Fe77W7B16 metallic glass (at.%) by ML-DFT (r2SCAN) (remark: a learned potential made the glass) -> material density 8.6 g/cc
a-Ba0.52Si0.35Al0.13O1.029N0.257 by ML-r2SCAN+rVV10 (remark: a learned potential made the glass) -> material density 4.5 g/cc
a-Si34Sb29Te16Se21 (at.%) by ML-r2SCAN+rVV10 (remark: a learned potential made the glass) -> material density 4.5 g/cc
a-(Ta2O5)0.869(HfO2)0.131 by ML-r2SCAN+rVV10 (remark: a learned potential made the glass) -> material density 7.6 g/cc
amorphous Sr65Al27Zr8 oxide by ML-r2SCAN+rVV10 (remark: a learned potential made the glass) -> material density 4.2 g/cc
a-(TiO2)0.71(Y2O3)0.29 by ML-r2SCAN+rVV10 (remark: a learned potential made the glass) -> material density 4.6 g/cc
a-Ga0.61La0.39O0.475N0.683 by ML-r2SCAN+rVV10 (remark: a learned potential made the glass) -> material density 5.8 g/cc
a-Zn49W46N5 (at.%) by ML-DFT (r2SCAN) (remark: a learned potential made the glass) -> material density 13.2 g/cc
a-Zr9Si46B45 (at.%) by ML-DFT (r2SCAN) (remark: a learned potential made the glass) -> material density 4.4 g/cc
a-Si0.52Al0.29Zr0.1B0.09O1.041N0.513 by ML-r2SCAN+rVV10 (remark: a learned potential made the glass) -> material density 3.0 g/cc
a-Ge13As8Te46S33 (at.%) by ML-r2SCAN+rVV10 (remark: a learned potential made the glass) -> material density 4.4 g/cc
a-P29N71 (at.%) by ML-DFT (r2SCAN) (remark: a learned potential made the glass) -> material density 3.0 g/cc
amorphous Ge30Sb21In15S34 by ML-r2SCAN+rVV10 (remark: a learned potential made the glass) -> material density 4.9 g/cc
a-(Ta2O5)0.85(Bi2O3)0.15 by ML-r2SCAN+rVV10 (remark: a learned potential made the glass) -> material density 7.8 g/cc
a-Sb6P13Te21S60 (at.%) by ML-r2SCAN+rVV10 (remark: a learned potential made the glass) -> material density 3.3 g/cc
amorphous Sb10Sn9Se81 by ML-r2SCAN+rVV10 (remark: a learned potential made the glass) -> material density 4.7 g/cc
a-(GeO2)0.561(Bi2O3)0.223(Nb2O5)0.216 by ML-r2SCAN+rVV10 (remark: a learned potential made the glass) -> material density 5.6 g/cc
a-(Al2O3)0.447(HfO2)0.374(Ta2O5)0.179 by ML-r2SCAN+rVV10 (remark: a learned potential made the glass) -> material density 6.2 g/cc
a-(Al2O3)0.439(La2O3)0.43(TiO2)0.131 by ML-r2SCAN+rVV10 (remark: a learned potential made the glass) -> material density 4.9 g/cc
a-Ge5Si6Te61Se28 (at.%) by ML-r2SCAN+rVV10 (remark: a learned potential made the glass) -> material density 5.1 g/cc
a-Al0.51Si0.37Sr0.12O0.917N0.472 by ML-r2SCAN+rVV10 (remark: a learned potential made the glass) -> material density 3.2 g/cc
amorphous Co51B14Fe20Si15 by ML-DFT (r2SCAN) (remark: a learned potential made the glass) -> material density 7.5 g/cc
a-(TeO2)0.568(In2O3)0.166(GeO2)0.249(Al2O3)0.018 by ML-r2SCAN+rVV10 (remark: a learned potential made the glass) -> material density 5.5 g/cc
a-(Al2O3)0.54(Y2O3)0.31(B2O3)0.15 by ML-r2SCAN+rVV10 (remark: a learned potential made the glass) -> material density 3.8 g/cc
amorphous Ge30In28Zn25Ga17 oxide by ML-r2SCAN+rVV10 (remark: a learned potential made the glass) -> material density 5.5 g/cc
a-Ga13As22Se65 (at.%) by ML-r2SCAN+rVV10 (remark: a learned potential made the glass) -> material density 4.5 g/cc
a-Si0.61B0.27Al0.12O1.572N0.155 by ML-r2SCAN+rVV10 (remark: a learned potential made the glass) -> material density 2.2 g/cc
a-Zr52Ta10B3N35 (at.%) by ML-DFT (r2SCAN) (remark: a learned potential made the glass) -> material density 7.5 g/cc
amorphous Ge12As12Se47S29 by ML-r2SCAN+rVV10 (remark: a learned potential made the glass) -> material density 3.6 g/cc
amorphous Ge24Te58Se18 by ML-r2SCAN+rVV10 (remark: a learned potential made the glass) -> material density 5.1 g/cc
a-(La2O3)0.379(ZrO2)0.372(TiO2)0.248 by ML-r2SCAN+rVV10 (remark: a learned potential made the glass) -> material density 5.7 g/cc
a-(Nb2O5)0.85(Sc2O3)0.15 by ML-r2SCAN+rVV10 (remark: a learned potential made the glass) -> material density 4.2 g/cc